Surrogate-model predictions

orthorhombic Bi2S3(100) on a tetragonal SnO2(110) substrate / estimated r²SCAN+rVV10 / work of separation per unit area: 0.52 J/m^2
tetragonal AgAuF4(100) on a cubic RbF(100) substrate / estimated r²SCAN+rVV10 / work of separation per unit area: 0.5 J/m^2
hexagonal CuS(0001) on a rhombohedral CsICl2(01-12) substrate / estimated r²SCAN+rVV10 (remark: this method failed a lab check: work of separation) / work of separation per unit area: 0.46 J/m^2
trigonal Ti6O(10-10) on a B2 SmRh(100) substrate / estimated r²SCAN+rVV10 / work of separation per unit area: 4.85 J/m^2
Al3Sc(111) on WSi2(110) (molybdenum disilicide structure) / estimated r²SCAN+rVV10 (remark: this method has passed no lab check, and failed one on pairs that react) / interface separation energy: 2.96 J/m^2
Pm-3m ScPd3(110) on Cmcm Pd3Te2(010) / estimated r²SCAN+rVV10 / work of separation per unit area: 2.76 J/m^2
cubic ScAl3(110) on a cubic VH2(111) substrate / estimated r²SCAN+rVV10 / work of separation per unit area: 1.9 J/m^2
hexagonal Re(0001) on a trigonal BiPO4(10-10) substrate / estimated r²SCAN+rVV10 (remark: this method failed a lab check: work of separation) / work of separation per unit area: 1.11 J/m^2
cubic TmAu(111) on an orthorhombic CaNb2O4(010) substrate / estimated r²SCAN+rVV10 (remark: this method failed a lab check: work of separation) / work of separation per unit area: 1.59 J/m^2
tetragonal InGaSb2(112) [zincblende (110)] on a cubic MgSe2(110) substrate / estimated r²SCAN+rVV10 / work of separation per unit area: 0.84 J/m^2
orthorhombic NbB(001) on a cubic CaSe(100) substrate / estimated r²SCAN+rVV10 (remark: this method failed a lab check: work of separation) / work of separation per unit area: 1.57 J/m^2
bcc Cr(100) on a hexagonal WC(11-20) substrate / estimated r²SCAN+rVV10 / work of separation per unit area: 4.54 J/m^2
hexagonal MnSb(10-10) on a cubic RbH(110) substrate / estimated r²SCAN+rVV10 (remark: this method failed a lab check: work of separation) / work of separation per unit area: 0.77 J/m^2
Nowotny–Juza LiZnP(110) on a tetragonal AlInAs2(100) [zincblende (110)] substrate / estimated r²SCAN+rVV10 / work of separation per unit area: 1.61 J/m^2
cubic CoSi2(111) on a hexagonal Li3P(0001) substrate / estimated r²SCAN+rVV10 (remark: this method failed a lab check: work of separation) / work of separation per unit area: 0.92 J/m^2
orthorhombic inverse perovskite Sr3SiO(100) on an orthorhombic Sr2SnS4(100) substrate / estimated r²SCAN+rVV10 / work of separation per unit area: 1.37 J/m^2